None of the values below was calculated or measured; each is a machine-learned estimate of what the named method would yield. Some random noise has been added.

The ML-hybrid DFT (HSE06) data give the association energy (positive = bound) for neutral defects for substitutional bromine adjacent to substitutional lithium (BrSi–LiSi) in silicon-I as 3.5 eV.
If ML-DFT (r2SCAN) is used for the Hf (hcp)/Ge(110) interface with beryllium occupying one Ge site (remark: an idealized interface), the resulting interface segregation energy (lowest-energy interface site minus semiconductor bulk site) is -0.9 eV.
In the ML-hybrid DFT (HSE06) description of a Te–Fe defect pair (Te_As–Fe_Ga) in AsGa, the pairing energy (neutral defects, positive if bound) is 0.7 eV.
Q: What is the ML-DFT (r2SCAN) minimum segregation energy (interface minus semiconductor interior, at the most favourable site) for an interstitial carbon atom at the interface of Ge(111) with an overlayer of Ta2C (remark: an idealized interface)? A: -3.3 eV.
Here the pairing energy for neutral defects (positive = bound) for an interstitial Cu atom paired with an interstitial S atom in anatase (titania) is given by ML-hybrid DFT (HSE06) as 2.0 eV.
With exchange and correlation described by ML-DFT (r2SCAN), the energy of segregation (dopant at the optimal interface site minus dopant in the semiconductor) for tin at a site normally held by Si at an interface site in the V2B3 (relaxed from COD 1510956)/Si(100) stack (remark: an idealized interface) is -1.05 eV.
ML-DFT (r2SCAN) puts the relaxed separation work for V(110) deposited over a sheet density of 9.6e14 carbon atoms per cm² on NaF(001) (remark: not checked against measurements) at 0.9 J/m^2.
The short answer is that the ML-hybrid DFT (HSE06) binding energy (positive if they attract) (between neutral defects) for Ag on Y's site next to interstitial N in cubic Y2O3 (Ia-3) is about 1.8 eV.
The value we adopt for the ML-hybrid DFT (HSE06) binding energy (positive if they attract) (between neutral defects) of F on Si's site next to Y on Ge's site in zinc-blende SiGe (F-43m, an ordered alloy) is 3.9 eV.
What does ML-DFT (r2SCAN) give for the segregation energy per dopant atom of nitrogen substituting for Si at an interface site in the a-HfTiO4/Si(100) stack (remark: an idealized interface; a learned potential made the glass)? -1.4 eV.
This section concerns phosphorus substituting for Si at the interface of Si(100) with an overlayer of Ca (remark: an idealized interface), whose segregation energy (dopant energy at the best interface site minus that inside the semiconductor) in ML-DFT (r2SCAN) is -1.8 eV.
Density functional theory with ML-DFT (r2SCAN) puts the bulk-to-interface transfer energy (dopant energy at the best interface site minus that in the semiconductor) for an interstitial silver atom at the interface of Si3Ge(001) with an overlayer of a-Ta0.8B0.2O2.3 (remark: an idealized interface; a learned potential made the glass) at -1.1 eV.
The ML-DFT (r2SCAN) value of the energy of segregation (dopant at the optimal interface site minus dopant in the semiconductor) for an extra niobium atom between lattice sites at the Rh/Si(100) interface (remark: an idealized interface) is about -2.6 eV.
